Estimates for ideal, clean interfaces

[surrogate r2SCAN+rVV10] P-6m2 ZrTe(10-10) on P4/nmm NdOCl(001) (remark: this method failed a lab check: work of separation): work of separation = 0.23 J/m²
[surrogate r2SCAN+rVV10] MoO2(010) [P21/c] on a La4Ti3O12(0001) [R-3] substrate (remark: this method failed a lab check: work of separation): work of separation = 1.11 J/m²
[surrogate r2SCAN+rVV10] Fm-3m LaH2(110) on Fm-3m Ag(111): work of separation = 1.34 J/m²
[surrogate r2SCAN+rVV10] YTaO4(001) [P2/c] on a NbRuSb(110) [F-43m] substrate: work of separation = 1.32 J/m²
[surrogate r2SCAN+rVV10] Pm-3m TiIr3(111) on Cmcm ScSi(010): work of separation = 3.58 J/m²
[surrogate r2SCAN+rVV10] YMg(100) [Pm-3m] on a Ta2Ni(211) [I4/mcm] substrate: work of separation = 3.25 J/m²
[surrogate r2SCAN+rVV10] Pm-3m MgPd(110) on Pnma GaO2H(100) (remark: this method failed a lab check: work of separation): work of separation = 0.71 J/m²
[surrogate r2SCAN+rVV10] Pm-3m RuAl(110) on Pmmn Cu3Al(001): work of separation = 3.86 J/m²
[surrogate r2SCAN+rVV10] V3B2(201) [P4/mbm] on a Ta2Se(001) [P4/nmm] substrate: work of separation = 1.28 J/m²
[surrogate r2SCAN+rVV10] P4/mmm NbIr(101) on R-3 SbI3(01-12) (remark: this method failed a lab check: work of separation): work of separation = 1.73 J/m²
[surrogate r2SCAN+rVV10] Yb(111) [Fm-3m] on a Na3P(0001) [P63/mmc] substrate (remark: this method failed a lab check: work of separation): work of separation = 0.83 J/m²
[surrogate r2SCAN+rVV10] Mg3Sb2(01-11) [P-3m1] on a Li2Te(111) [Fm-3m] substrate: work of separation = 0.32 J/m²
[surrogate r2SCAN+rVV10] PtAl(110) [P213] on a NiSi2(110) [Fm-3m] substrate: work of separation = 2.79 J/m²
[surrogate r2SCAN+rVV10] Er(0001) [P63/mmc] on a LaCu2(10-11) [P6/mmm] substrate: work of separation = 2.29 J/m²
[surrogate r2SCAN+rVV10] P42/mnm Ti2N(110) on P63/mmc V2AlC(0001): work of separation = 3.91 J/m²
[surrogate r2SCAN+rVV10] Mo5Ge3(110) [I4/mcm] on a BaAg5(0001) [P6/mmm] substrate: work of separation = 2.18 J/m²